interface of AlP with AlAs1−xSbx (x = 0.1875), pseudomorphic on AlP(001)
functional: ML-HSE06 with spin–orbit coupling
remark: this method failed a lab check
Ev(AlP) - Ev(AlAs0.8125Sb0.1875): -1.15 eV

amorphous Al42La35Ba23 oxide
functional: ML-r²SCAN with HSE06's shift
remark: a learned potential made the glass; this method failed a lab check
estimated optical gap E_opt from Tauc extrapolation: 5.27 eV

Ag6Au5In2Li8Sn3 (P4mm)
functional: ML-DFT (r2SCAN)
estimated Eg: 0.00 eV

Ag8S3Se (P1)
functional: ML-DFT (r2SCAN)
modulus of rigidity: 8.9 GPa

Td-WTe2/monolayer WSi2N4
functional: ML-r²SCAN+rVV10
Wad (unrelaxed): 0.27 J/m2

HfKRbSe3 (C2/c)
functional: ML-r²SCAN+rVV10
me*: 1.21 m_0

Cu, gold dissolved at low concentration
functional: ML-DFT (r2SCAN)
solution energy referenced to the solute's elemental chemical potential: 0.11 eV

OP2Sr4(114) (I4/mmm)
functional: ML-r²SCAN+rVV10
surface energy per unit area: 0.82 J/m2

Zn3O2(CO3) (Pmn21), interstitial O
functional: ML-r²SCAN with HSE06 band edges
remark: further charges may be stable
donor level (1+/0) above Ev: 0.75 eV

AsLa8O3Te4 (R-3m)
functional: ML-r²SCAN+rVV10
modulus of rigidity: 38.4 GPa

CdCa4Se5 (R3m), Ca migration by the interstitial mechanism, charge: 2, path: the easiest
functional: ML-HSE06 on a learned potential's paths
barrier height for migration: 0.81 eV

GaPtY (Imm2)
functional: ML-DFT (r2SCAN)
plasma frequency: 3.93 eV

Zn3Cd on amorphous ZrO2
functional: ML-DFT (r2SCAN)
remark: a learned potential made the glass; this method failed a lab check
gate electrode EWF: 3.86 eV

B10Hf2O30Sr5Zr3 (P-1)
functional: ML-r²SCAN+rVV10
formation enthalpy: -3.23 eV per atom

CaO6TaV (P-31c)
functional: ML-DFT (r2SCAN)
effective mass (holes): 3.03 m_0

Bi5CuPb3(11-20) (P6_3/mcm)
functional: ML-DFT (r2SCAN)
surface energy per unit area: 0.31 J/m2